Machine-learning estimates, not calculations

We ran surrogate HSE06 on a nearest-neighbor pair of interstitial fluorine and nickel substituting for silicon in 4H-SiC (remark: shallow levels aren't counted) and found that its -1/-2 level below the conduction band minimum is 1.18 eV.